Estimates, from a fitted model

# ML-estimated low-frequency dielectric constant; ML-estimated formation enthalpy per atom [eV per atom]; ML-estimated band gap [electronvolts]; ML-estimated coefficient of thermal conductivity [W/mK]
H<sub>3</sub>IO<sub>6</sub>Sr<sub>2</sub> = 8.7, -1.75, 4.21, 1.01
Y(BiO2)3 = 31.5, -1.87, 2.69, 1.43
erbium aluminate = 15.6, -3.77, 7.85, 6.7
Ba2Ho0.7Lu0.3NbCe0.018O6.036 = 40.6, -3.44, 3.79, 2.60
Al<sub>3</sub>B<sub>5</sub>InLuO<sub>15</sub> = 10.2, -2.98, 6.19, 5.6
NiO<sub>6</sub>RuS = 8.0, -1.34, 1.85, 4.58
arsane (P6<sub>3</sub>, hexagonal) = 4.27, 0.13, 5.25, 5.1
I<sub>2</sub>MnNa<sub>6</sub>O<sub>5</sub>Zn = 7.7, -1.74, 3.20, 1.45
GaIn<sub>2</sub>Li<sub>3</sub>O<sub>6</sub> = 12.7, -2.11, 4.27, 4.82
CoO<sub>6</sub>ReSb (P2<sub>1</sub>2<sub>1</sub>2, orthorhombic) = 14.6, -1.54, 2.18, 3.00
Al<sub>0.86</sub>In<sub>0.14</sub>N = 9.9, -1.40, 4.64, 15.5
Sc4Fe2NiTe9 = 25.3, -0.90, 0.30, 1.14
La<sub>2</sub>Ni<sub>0.1</sub>Zn<sub>0.9</sub>MoO<sub>6</sub> = 21.6, -2.88, 1.18, 2.50
BrEu<sub>2</sub>H<sub>3</sub> (P-3m1, trigonal) = 11.2, -1.17, 1.98, 3.15
As<sub>6</sub>Cu<sub>7</sub>O<sub>24</sub>Sr<sub>2</sub> = 8.7, -1.52, 2.53, 2.36
Na3MgVS5 = 9.8, -1.27, 1.91, 1.18
Ba<sub>3</sub>Ca<sub>2</sub>O<sub>15</sub>Ta<sub>4</sub> = 35.3, -3.31, 4.04, 1.52
Sr<sub>2</sub>Ni<sub>0.9</sub>Te<sub>0.91</sub>Fe<sub>0.1</sub>O<sub>6</sub> = 14.3, -2.28, 3.50, 2.88
Nb<sub>2</sub>O<sub>15</sub>P<sub>2</sub>Sr<sub>5</sub> = 13.0, -3.18, 4.19, 1.36
Ni2W3O8 = 11.4, -1.75, 1.86, 6.0